Estimates from a network trained on simulations for known or invented materials (not simulated directly).

With ML-DFT-r2SCAN, we obtain for the (010) surface of thorium magnesium oxide Th10Mg3O26 (P2/c) an ionization potential of 5.68 eV. With ML-DFT-r2SCAN, we obtain for the (010) surface of LiPb2B5O10 (P21/m) an ionization potential of 6.11 eV. With ML-DFT-PBEsol, we obtain for the (210) surface of gadolinium zirconium oxide Gd2Zr2O7 (P42/nmc) an ionization potential of 5.81 eV. Calculations on the (101) surface of Cd3O2S (Cc) with ML-DFT-r2SCAN yield an ionization potential of 6.10 eV. Calculations on the (111) surface of gallium aluminum nitride Ga26AlN27 (Fm-3m) with ML-DFT-r2SCAN yield an ionization potential of 5.46 eV. Calculations on the (01-4) surface of cesium mercury tin selenide Cs2HgSnSe4 (P-1) with ML-r2SCAN+rVV10 yield an ionization potential of 4.81 eV. With ML-r2SCAN+rVV10, we obtain for the (001) surface of potassium cadmium telluride K2Cd3Te4 (Ibam) an ionization potential of 3.58 eV. With ML-r2SCAN+rVV10, we obtain for the (010) surface of CsPrZnSe3 (Cmcm) (remark: 4f levels left out) an ionization potential of 3.37 eV. Calculations on the (010) surface of OsPS (P21/c) with ML-DFT-r2SCAN yield an ionization potential of 5.22 eV. Calculations on the (103) surface of RaSrCaH2S2 (I4mm) with ML-DFT-r2SCAN yield an ionization potential of 4.54 eV. Calculations on the (112) surface of barium manganese chloride Ba3MnCl8 (I4/mmm) with ML-DFT-r2SCAN yield an ionization potential of 6.67 eV. With ML-r2SCAN+rVV10, we obtain for the (102) surface of magnesium gallium tin arsenide MgGa2SnAs4 (I-42m) an ionization potential of 5.23 eV. Calculations on the (010) surface of ordered Zr0.25Hf0.75O2 (Cmmm) with ML-DFT-r2SCAN yield an ionization potential of 7.58 eV. With ML-r2SCAN+rVV10, we obtain for the (112) surface of Zn4Te3W2O19 (P4mm) an ionization potential of 7.48 eV. With ML-DFT-r2SCAN, we obtain for the (010) surface of Co2GeO5 (Pmc21) an ionization potential of 6.81 eV. With ML-r2SCAN+rVV10, we obtain for the (122) surface of Be2InGaSi2P6 (Amm2) an ionization potential of 5.59 eV.